Calculated results with some random noise added

Formula & Space group & Case & Functional & Remark & Result \\
\hline
monoclinic hafnium(IV) oxide & P2_1/c, No. 14 & pair made of a Li interstitial and a Sr dopant on a Hf site & approximate HSE06 & the host may rearrange around Sr_Hf–Li_i(+2); a lower state of Sr_Hf–Li_i(+2) may be missing; the host may rearrange around Sr_Hf(+2) & binding energy (positive if they attract) (Fermi level at the host's own trapped hole's level) -0.03 eV \\
monoclinic ZrO2 & P21/c & N on O's site next to Sr on Zr's site & approximate HSE06 & N_O–Sr_Zr(0) has rearranged away from the named sites; the host may rearrange around N_O–Sr_Zr(0); the host may rearrange around Sr_Zr(0) & binding energy (positive if they attract) (between neutral defects) 2.81 eV \\
ordered Hf0.5Zr0.5O2 & Pc, No. 7 & pair made of a Ta dopant on a Hf site and a Ga dopant on a Hf site, long-range-ordered alloy & approximate HSE06 & - & transition level below conduction band (-1/-2) 0.56 eV \\
4H-carborundum & P6_3mc, No. 186 & pair made of a C-site vacancy and a F dopant on a C site & approximate HSE06 & - & binding energy (positive if they attract) (F_C(+1) + v_C(+1) → F_C–v_C(+2)) 0.66 eV \\